# Neural-network predictions for known or invented materials

Crystal, Symmetry, Method, Intrinsic resistivity at 300 K [μΩ·cm]
YRu₂Cu₂, I4/mmm, ML-r2SCAN meta-GGA, 20.8
BaAl₂Sn₂, I4/mmm, ML-r2SCAN meta-GGA, 30.8
Lu₁₂BAs₃Se₄S₄, P321, ML-GGA-PBEsol, 32.8
HfCu₆Sn, Fm3̄m, ML-r2SCAN meta-GGA, 17.9
Li₂SbAsIr₄, P4₁22, ML-r2SCAN meta-GGA, 25.8
ScSn₂, I4/mmm, ML-PBEsol + SOC, 18.7
Ag₂ZnGa, P4/mmm, ML-r2SCAN meta-GGA, 8.7
CeTc₄P₂, Cmmm, ML-r2SCAN meta-GGA, 44.4
Mn₆CoRu, Cmmm, ML-GGA-PBEsol, 39.7
La₂Mg₄CoIr, Amm2, ML-r2SCAN meta-GGA, 81
BaSi6, Cmcm, ML-r2SCAN meta-GGA, 29.5
UOs₂, P6₃/mmc, ML-PBEsol + SOC, 157
Zr₂NiBa₂, P6₃/mmc, ML-r2SCAN meta-GGA, 89
Y₄Mg₁₉Zr₁₂Rh₅, P4/mmm, ML-r2SCAN meta-GGA, 83
Ir₂BeHf₂, P3̄m1, ML-r2SCAN meta-GGA, 27.5
RbMg₆In₃Cu₈, R3, ML-r2SCAN meta-GGA, 16.3
AgW₃, P6̄m2, ML-r2SCAN meta-GGA, 12.4
GeIrPt, I4/mmm, ML-r2SCAN meta-GGA, 10.9
HfP₂, Pnma, ML-r2SCAN meta-GGA, 41.8
Y₃SnMn, Pm3̄m, ML-PBEsol + SOC, 91
Mo₂Rh₂Pt, C2/c, ML-PBEsol + SOC, 44.5
Ca₃Zr₂In₂Bi₆, P6₃mc, ML-r2SCAN meta-GGA, 87
Fe₁₂RuGe₃, Pm3̄m, ML-GGA-PBEsol, 41.8
AsTe₂, P3̄m1, ML-PBEsol + SOC, 19.4
Sc₃CuZn₂, P3̄m1, ML-PBEsol + SOC, 37.4
Ca5La5Ge6, Amm2, ML-r2SCAN meta-GGA, 242
YNiSi, Pnma, ML-r2SCAN meta-GGA, 45.0
Ta₁₄WSn, Cmmm, ML-GGA-PBEsol, 38.4
Y₃Zr₆Ta₈Ti₄, I4̄3d, ML-r2SCAN meta-GGA, 224
AcLaIn2Si2C2, P3m1, ML-r2SCAN meta-GGA, 35.9
La5AsTe4, Immm, ML-r2SCAN meta-GGA, 30.5
ScHfCoRh, F4̄3m, ML-r2SCAN meta-GGA, 10.5